Machine-learning estimates, not calculations

Compound & Theory & Remark & Result \\
\hline
CuPd(110) on top of Sn-terminated CaSnO3(010) & ML-estimated r²SCAN+rVV10 & this method failed a lab check: a work of adhesion's change between two substrates & interface separation energy 1.74 J/m2 \\
c-BN(110)/InSbS3(001) interface & ML-estimated r²SCAN+rVV10 & - & work of separation per unit area 0.4 J/m2 \\